These calculated values have been blurred a little, so none is exact

Crystal; Symmetry; System; Method; Remark; Result
diamond cubic Si; Fd-3m; Sn on Si's site next to interstitial Cl; approximate HSE06; -; binding energy for Sn_Si(0) + Cl_i(0) → Sn_Si–Cl_i(0) -0.48 eV
4H-SiC; -; Ga on Si's site next to interstitial O; approximate HSE06; -; charge-conserving binding energy for Ga_Si(0) + O_i(+1) → Ga_Si–O_i(+1) 0.76 eV
wurtzite GaN; -; phosphorus at a nitrogen site beside lithium in place of one gallium atom; approximate HSE06; "Li_Ga–P_N(+2) can rearrange into a lower defect; Li_Ga–P_N can rearrange into a lower defect"; energy released by the reaction Li_Ga(+1) + P_N(+1) → Li_Ga–P_N(+2) 4.18 eV
monoclinic HfO2; -; Ti occupying one Hf site in the first coordination shell of the N interstitial; approximate HSE06; "a lower state of Ti_Hf–N_i(-4) may be missing; Ti_Hf–N_i can rearrange into a lower defect; N_i(-3) can rearrange into a lower defect; the host may rearrange around N_i(-3); N_i can rearrange into a lower defect"; binding energy of the -4 complex -0.43 eV
theta-Al2O3; C2/m; Mg on Al's site next to interstitial H; approximate HSE06; -; association energy for Mg_Al(-1) + H_i(-1) → Mg_Al–H_i(-2) -0.78 eV
bixbyite In2O3; Ia-3; Mg on In's site next to Sn on In's site; approximate HSE06; -; neutral complex dissociation energy 2.01 eV
alpha-quartz SiO2; P3221; Mg on Si's site next to Mg on Si's site; approximate HSE06; "Mg_Si–Mg_Si can rearrange into a lower defect; the host may rearrange around Mg_Si(0)"; reaction energy gain for Mg_Si(-1) + Mg_Si(0) → Mg_Si–Mg_Si(-1) 3.46 eV
germanium; -; single N atom replacing Ge immediately neighbouring Al substituting for Ge; approximate HSE06; -; binding energy (attraction positive) for Al_Ge(-1) + N_Ge(+1) → Al_Ge–N_Ge(0) 2.08 eV
bixbyite Y2O3; -; calcium replacing an yttrium atom next to a vacant yttrium site; approximate HSE06; "Ca_Y–v_Y(+2) can rearrange into a lower defect; the host may rearrange around Ca_Y–v_Y(+2); the host may rearrange around Ca_Y–v_Y(+1)"; (+2/+1) level measured from the valence band maximum -0.27 eV
diamond (C); -; complex of an extra C atom between lattice sites and one Mg atom in place of a host C atom at nearest-neighbour separation; approximate HSE06; Mg_C–C_i(+2) has rearranged away from the named sites; binding energy of the pair in charge state +2 7.77 eV
HfZrO4; Pc; Si_Hf-Sr_Hf complex, an ordered alloy; approximate HSE06; the host may rearrange around Si_Hf–Sr_Hf(0); pair binding energy (Si_Hf(0) + Sr_Hf(0) → Si_Hf–Sr_Hf(0)) 1.53 eV
wurtzite AlN; P63mc; N monovacancy next to Sc at a site normally held by Al; approximate HSE06; -; binding energy for Sc_Al(0) + v_N(+1) → Sc_Al–v_N(+1) 0.5 eV
cubic InP; F-43m; complex of N at a P site and Zn on the In site; approximate HSE06; at or just beyond a band edge in HSE06; ε(0/-1) above the valence band maximum -0.6 eV
quartz-type GeO2; -; C in interstitial configuration carrying total charge +4; approximate r2SCAN; "r2SCAN's barrier changed by +0.40 eV from the smaller supercell to the larger, so it may not be converged in the cell's size; In r2SCAN a form with the displaced host atom further from the guest, or the host further rearranged, lies up to 0.3 eV below the lowest compact form"; migration barrier (in all three dimensions) 1.33 eV
GaP; F-43m; Ag_i carrying total charge +1, zinc-blende; approximate r2SCAN; -; migration energy (in all three dimensions) 0.35 eV
HfSiO4; I41/amd; interstitially diffusing Zr in the +4 charge state, zircon-type; approximate r2SCAN; -; migration energy (along [0 0 1]) 1.2 eV
monoclinic Ga2O3; -; In in place of one Ga atom next to an O interstitial; approximate HSE06; -; transition level above valence band (0/-2) 2.67 eV
Si3N4; -; B(i), q = -1, β-phase; approximate HSE06; -; energy barrier for diffusion (excluding formation) (along [0 0 1]) 0.77 eV
SiGe, ordered as zinc blende (the real alloy is random); -; F at an interstitial site next to the C_Si substitutional defect; approximate HSE06; "C_Si–F_i(-1) can rearrange into a lower defect; C_Si(0) can rearrange into a lower defect; F_i can rearrange into a lower defect"; binding energy (positive if they attract) (C_Si(0) + F_i(-1) → C_Si–F_i(-1)) 0.16 eV
baddeleyite (ZrO2); -; complex of Cl on the O site and an extra, interstitial O atom; approximate HSE06; Cl_O–O_i(0) has rearranged away from the named sites; neutral complex dissociation energy 2.71 eV
BN; F-43m; nearest-neighbour pair of one O atom in place of a host N atom and the N vacancy; approximate HSE06; "O_N–v_N can rearrange into a lower defect; v_N can rearrange into a lower defect"; equilibrium binding energy at the conduction band's bottom 1.78 eV
Si2N2O; Cmc21; extra, interstitial H atom paired with a H atom at an interstitial site; approximate HSE06; the host may rearrange around H_i–H_i(-2); binding energy associated with H_i(-1) + H_i(-1) → H_i–H_i(-2) 0.04 eV
zinc-blende GaAs; F-43m; complex of In in place of one Ga atom and interstitial H; approximate HSE06; -; +1/-1 level relative to the VBM 1.06 eV
rutile SnO2; -; nearest-neighbour pair of a single Zn atom replacing Sn and Zn at a site normally held by Sn; approximate HSE06; the host may rearrange around Zn_Sn–Zn_Sn(0); binding energy, neutral complex from neutral partners 1.38 eV
zinc-blende ZnSe; -; interstitial Ca atom in charge state +2; approximate r2SCAN; -; diffusion barrier (in all three dimensions) 1.12 eV